{"formula": "HfO2", "sg": "P21/c", "case": "Ti on Hf's site", "xc": "ML-r2SCAN", "remark": "further charges may be stable", "(+/0) charge transition level above the VBM [eV]": 0.4}